Surrogate-model predictions for materials that may not exist:

Calculations on monoclinic Bi₂La₂ZnMnO₈ in C2/m, no. 12 with ML-r²SCAN+U yield an effective mass of electrons of 0.59 m_0.
Calculations on triclinic Cd₂Zr₅O₁₂ in P1̄, no. 2 with ML-DFT-r2SCAN yield an effective mass of electrons of 0.85 m_0.